Values estimated by a neural network (not simulated directly)

According to ML-r2SCAN+rVV10, monolayer HfSe2 in contact with Mo(111) has a unrelaxed work of separation of 1.67 J/m².
At the ML-r²SCAN level, Ru2ZnGe [Fm-3m, cubic] shows a plasma frequency of 7.00 eV.